Neural-network predictions for real and hypothetical materials (not first-principles results):

crystal; theory; remark; VBO (first layer − the second layer) [eV]
ZnxCd1−xSe (x = 0.375)/AlAs heterostructure, (110) orientation, at the in-plane lattice constant of InP; ML-HSE06 + SOC; this method failed a lab check; -0.55
Al0.125Ga0.875As0.375Sb0.625/Ge1−xSnx (x = 0.125) heterostructure, (110) orientation, at the in-plane lattice constant of Ge; ML-HSE06 + SOC; this method failed a lab check; -0.13
In0.1875Al0.375Ga0.4375As/CdS heterostructure, (001) orientation, at the in-plane lattice constant of InP; ML-HSE06 + SOC; this method failed a lab check; 1.30
GaAs1−xSbx (x = 0.375)/InxGa1−xP (x = 0.875) heterostructure, (001) orientation, at the in-plane lattice constant of In0.375Ga0.625Sb; ML-HSE06 + SOC; this method failed a lab check; 0.58
InxGa1−xAs (x = 0.375)/MgS1−xSex (x = 0.9375) heterostructure, (001) orientation, at the in-plane lattice constant of ZnTe; ML-HSE06 + SOC; this method failed a lab check; 1.82
InAs/AlxGa1−xSb (x = 0.1875) heterostructure, (110) orientation, at the in-plane lattice constant of In0.9375Ga0.0625As; ML-HSE06 + SOC; this method failed a lab check; -0.58
HgxZn1−xTe (x = 0.4375)/CdTe heterostructure, (001) orientation, at the in-plane lattice constant of CdTe; ML-HSE06 + SOC; this method failed a lab check; 0.33
InP/Al0.5625Ga0.4375As0.25Sb0.75 heterostructure, (001) orientation, at the in-plane lattice constant of AlAs0.75Sb0.25; ML-HSE06 + SOC; this method failed a lab check; -0.92
Hg0.1875Cd0.8125S0.875Te0.125/InxAl1−xP (x = 0.5625) heterostructure, (001) orientation, at the in-plane lattice constant of InP; ML-HSE06 + SOC; this method failed a lab check; -0.30
CdS/MgS0.3125Se0.5625Te0.125 heterostructure, (110) orientation, at the in-plane lattice constant of In0.75Ga0.25Sb; ML-HSE06 + SOC; this method failed a lab check; -0.03
Si1−xGex (x = 0.84375)/CdS heterostructure, (110) orientation, at the in-plane lattice constant of AlAs; ML-HSE06 + SOC; this method failed a lab check; 1.80
ZnxCd1−xSe (x = 0.25)/CdxMg1−xSe (x = 0.375) heterostructure, (001) orientation, at the in-plane lattice constant of GaSb; ML-HSE06 + SOC; this method failed a lab check; 0.45
Al0.625Ga0.375As0.25P0.75/MgS1−xSex (x = 0.75) heterostructure, (001) orientation, at the in-plane lattice constant of GaP0.9375Sb0.0625; ML-HSE06 + SOC; this method failed a lab check; 1.21
InxGa1−xP (x = 0.5)/In0.1875Ga0.8125As0.75P0.25 heterostructure, (001) orientation, at the in-plane lattice constant of In0.4375Ga0.5625P; ML-HSE06 + SOC; this method failed a lab check; -0.42
AlxGa1−xP (x = 0.375)/ZnxMg1−xS (x = 0.125) heterostructure, (001) orientation, at the in-plane lattice constant of GaAs; ML-HSE06 + SOC; this method failed a lab check; 1.95
Ge/Si0.375Ge0.625 on AlAs0.875Sb0.125(001); ML-HSE06 + SOC; this method failed a lab check; 0.22
Al0.0625Ga0.9375As0.5625Sb0.4375/In0.1875Al0.8125As0.875Sb0.125 on AlAs(001); ML-HSE06 + SOC; this method failed a lab check; 0.70
InAs1−xSbx (x = 0.0625)/Hg0.6875Mg0.3125Se0.8125Te0.1875 heterostructure, (110) orientation, at the in-plane lattice constant of MgS0.5Te0.5; ML-HSE06 + SOC; this method failed a lab check; 0.43
AlxGa1−xSb (x = 0.4375)/InxAl1−xSb (x = 0.125) heterostructure, (001) orientation, at the in-plane lattice constant of GaSb; ML-HSE06 + SOC; this method failed a lab check; 0.14
In0.5Al0.5As0.75Sb0.25/ZnxMg1−xTe (x = 0.875) heterostructure, (001) orientation, at the in-plane lattice constant of GaAs0.1875Sb0.8125; ML-HSE06 + SOC; this method failed a lab check; 0.12
InxAl1−xP (x = 0.5625)/ZnxCd1−xS (x = 0.1875) heterostructure, (001) orientation, at the in-plane lattice constant of AlAs; ML-HSE06 + SOC; this method failed a lab check; 0.74
InxAl1−xAs (x = 0.3125)/InxAl1−xAs (x = 0.8125) heterostructure, (001) orientation, at the in-plane lattice constant of InAs0.9375Sb0.0625; ML-HSE06 + SOC; this method failed a lab check; -0.04
In0.5Al0.3125Ga0.1875As/InAs1−xPx (x = 0.75) heterostructure, (001) orientation, at the in-plane lattice constant of InP; ML-HSE06 + SOC; this method failed a lab check; 0.12
Al0.6875Ga0.3125As0.5Sb0.5/ZnxCd1−xSe (x = 0.625) heterostructure, (001) orientation, at the in-plane lattice constant of InP; ML-HSE06 + SOC; this method failed a lab check; 1.01